Surrogate-model predictions

At the surrogate r2SCAN+rVV10 level, the NiAl(110)/KCl(110) interface (remark: this method failed a lab check: a work of adhesion's change between two substrates) shows an ideal work of separation of 0.39 J m⁻².

At the surrogate r2SCAN+rVV10 level, the tetragonal BaS3(001)/scheelite HfGeO4(001) interface shows an ideal work of separation of 0.59 J m⁻².

At the surrogate r2SCAN+rVV10 level, Fm-3m Au(100) on P21212 Pd7Se4(010) shows an ideal work of separation of 2.08 J m⁻².

According to surrogate r2SCAN+rVV10, the tetragonal Mo2B(001)/tetragonal Cu2WS4(001) interface (remark: this method failed a lab check: work of separation) has an ideal work of separation of 2.31 J m⁻².

According to surrogate r2SCAN+rVV10, the rhombohedral Ni3S2(10-11)/monoclinic Ir4Si5(001) interface has an ideal work of separation of 2.11 J m⁻².

At the surrogate r2SCAN+rVV10 level, the B2 ThTe(100)/cubic ZnS(110) interface (remark: this method failed a lab check: work of separation) shows an ideal work of separation of 2.18 J m⁻².

According to surrogate r2SCAN+rVV10, the hexagonal Hf(10-11)/orthorhombic CaTi2O4(001) interface has an ideal work of separation of 2.83 J m⁻².

At the surrogate r2SCAN+rVV10 level, Pnma ZrPtGe(101) on Fm-3m Fe3Al(111) shows an ideal work of separation of 3.53 J m⁻².

At the surrogate r2SCAN+rVV10 level, the 413 MAX phase AlTi4N3(0001)/cubic YMg(111) interface shows an ideal work of separation of 2.51 J m⁻².

According to surrogate r2SCAN+rVV10, the cubic AlAs(100)/orthorhombic LaInO3(100) interface has an ideal work of separation of 1.62 J m⁻².

At the surrogate r2SCAN+rVV10 level, the tetragonal WSi2(101)/hexagonal YCu5(11-21) interface shows an ideal work of separation of 3.25 J m⁻².

According to surrogate r2SCAN+rVV10, the trigonal NiTe2(0001)/cubic BAs(111)B interface (remark: this method failed a lab check: work of separation) has an ideal work of separation of 1.29 J m⁻².

According to surrogate r2SCAN+rVV10, Fd-3m LaPt2(111) on P63/mmc Ru(0001) has an ideal work of separation of 3.59 J m⁻².

At the surrogate r2SCAN+rVV10 level, the tetragonal ZrH2(101)/FeB-type ZrGe(001) interface shows an ideal work of separation of 2.04 J m⁻².

At the surrogate r2SCAN+rVV10 level, the tetragonal Sm2O2Te(102)/cubic Si(100) interface shows an ideal work of separation of 1.4 J m⁻².

According to surrogate r2SCAN+rVV10, the B2 NdHg(110)/anosovite-type Ta3N5(001) interface (remark: this method failed a lab check: work of separation) has an ideal work of separation of 2.58 J m⁻².

According to surrogate r2SCAN+rVV10, the cubic LiCl(100)/orthorhombic SrHfO3(010) interface has an ideal work of separation of 0.74 J m⁻².

According to surrogate r2SCAN+rVV10, the face-centered cubic Rh(110)/orthorhombic CaTi2O4(021) interface has an ideal work of separation of 3.98 J m⁻².

At the surrogate r2SCAN+rVV10 level, the fcc Cu(100)/tetragonal Zr3GeO8(001) interface (remark: this method failed a lab check: work of separation) shows an ideal work of separation of 1.25 J m⁻².

At the surrogate r2SCAN+rVV10 level, the hexagonal NbN(10-11)/hexagonal Ru(10-11) interface shows an ideal work of separation of 4.6 J m⁻².

At the surrogate r2SCAN+rVV10 level, the monoclinic Pd7Se2(001)/monoclinic ZrSe3(101) interface (remark: this method failed a lab check: work of separation) shows an ideal work of separation of 1.12 J m⁻².

According to surrogate r2SCAN+rVV10, the rhombohedral AlF3(01-12)/scheelite ZrGeO4(001) interface has an ideal work of separation of 1.41 J m⁻².

At the surrogate r2SCAN+rVV10 level, the tetragonal NbP(101)/tetragonal Ti5Si4(100) interface shows an ideal work of separation of 3.91 J m⁻².

According to surrogate r2SCAN+rVV10, the Pt3Sn(111)/MoO2(100) interface (remark: this method has passed no lab check, and failed one on pairs that react) has an ideal work of separation of 1.68 J m⁻².

At the surrogate r2SCAN+rVV10 level, the rhombohedral Ni3Se2(01-12)/hexagonal TaB2(10-11) interface shows an ideal work of separation of 1.47 J m⁻².

According to surrogate r2SCAN+rVV10, the fluorite-type PtIn2(111)/C11b TaNi2(001) interface has an ideal work of separation of 2.68 J m⁻².

According to surrogate r2SCAN+rVV10, the cubic HfN(100)/trigonal TiTe2(0001) interface has an ideal work of separation of 1.5 J m⁻².

At the surrogate r2SCAN+rVV10 level, P42/mnm CoGa3(111) on P3121 Se(10-10) (remark: this method failed a lab check: work of separation) shows an ideal work of separation of 1.18 J m⁻².

At the surrogate r2SCAN+rVV10 level, the hexagonal YCu5(0001)/orthorhombic LaAsTe(101) interface (remark: this method failed a lab check: work of separation) shows an ideal work of separation of 1.54 J m⁻².

At the surrogate r2SCAN+rVV10 level, the orthorhombic CuSe2(001)/cubic Li2Te(111) interface (remark: this method failed a lab check: work of separation) shows an ideal work of separation of 0.39 J m⁻².

At the surrogate r2SCAN+rVV10 level, Im-3m W(110) on R-3 YI3(0001) (remark: this method failed a lab check: work of separation) shows an ideal work of separation of 0.32 J m⁻².

At the surrogate r2SCAN+rVV10 level, the hexagonal PtSn(10-10)/cubic RbBr(110) interface (remark: this method failed a lab check: work of separation) shows an ideal work of separation of 0.45 J m⁻².